Estimates only: a machine-learned model predicted what each named method would give, and no value below is a calculation or measurement. Some random noise has been added.

This section concerns TaN-ended ε-Fe2N-type Ta2N(10-11) coated with Mo(110), with 10.6 S atoms per square nanometre at the boundary (remark: not checked against measurements), whose interfacial work of separation in ML-r2SCAN is 1.30 J/m2.
[ML-r2SCAN+rVV10] The relaxed work of separation for MgB-ended MgB2(10-14) (aluminium diboride structure) coated with Bi(0001), with F at a coverage of 2.00 ML at the boundary (remark: this method has passed no lab check, and failed one on pairs that react) is 0.45 J/m².
If you need the work of separation (relaxed separated slabs minus the joined interface, per unit area, with the impurity on its preferred side) for Au(111)/Ti-ended TiB2(0001) (aluminium diboride structure) with 1.8 atoms/nm² of Cl between film and substrate (remark: not checked against measurements), ML-r2SCAN gives 3.14 J/m2.
In this work, the relaxed separation energy per unit area for Sb(0001) bonded to monazite-type LaPO4(010) with a sheet density of 9.3e14 B atoms per cm² in between (remark: this method failed a lab check: a work of adhesion's change between two substrates) at the ML-r2SCAN+rVV10 level is 0.3 J/m².
For Pd(001)/ζ-Fe2N-type W2C(111) with 0.57 ML of O between film and substrate (remark: not checked against measurements), ML-r2SCAN gives the interfacial work of separation as about 1.1 J/m2.
In the case of an overlayer of Na(110) on TiSi2(001) (C54 structure) with an amount of C equivalent to 1.50 ML at the buried interface (remark: this method has passed no lab check, and failed one on pairs that react), the work of separation (relaxed, with the impurity staying on whichever surface gives the lower energy) from ML-r2SCAN+rVV10 is about 1.1 J/m².
If ML-r2SCAN is used for an overlayer of Mo(110) on rock salt-type ZrN(110) with 12.4 atoms of B per square nanometre at the buried interface (remark: not checked against measurements), the resulting work of separation is 3.75 J/m².
Modelling Rh(001) on SnO2(110) (rutile structure) with 0.62 ML of Mg between them (remark: not checked against measurements) with ML-r2SCAN, one finds that the separation energy per unit area (after relaxation, impurity kept on the side that minimizes the energy) is about 1.95 J/m2.
Applied to a layer of In(101) on a substrate of Sr-ended SrVO3(001) (cubic perovskite structure) with B at an areal density of 9.6 nm^-2 sandwiched between them (remark: not checked against measurements), ML-r2SCAN gives the film-substrate work of separation (including relaxation, with the impurity remaining on the surface where it is more stable) as 1.03 J/m².
The work of separation (relaxed separated slabs minus the joined interface, per unit area, with the impurity on its preferred side) that ML-r2SCAN assigns to Au(111) bonded to orthorhombic perovskite-type LaGaO3(010) with an amount of S equivalent to 0.82 ML in between (remark: not checked against measurements) is 0.21 J/m².
For the interface between Pt(111) and scheelite-type SrMoO4(001) containing H at a dose of 1.4e15 cm^-2 (remark: this method failed a lab check: a work of adhesion's change between two substrates), ML-r2SCAN+rVV10 gives the relaxed work of separation as 0.4 J/m2.
If ML-r2SCAN+rVV10 is used for the Ag(111)-on-MoB(112) (α-MoB structure) interface carrying S at a dose of 8.7e14 cm^-2 (remark: this method has passed no lab check, and failed one on pairs that react), the resulting relaxed work of separation (impurity left on the energetically preferred surface) is 0.8 J/m².
Using ML-r2SCAN+rVV10, we find that the relaxed work of separation for Au(111) on rutile-type IrO2(110) with 0.20 ML of Cl trapped beneath the film (remark: this method has passed no lab check, and failed one on pairs that react) is about 1.21 J/m².
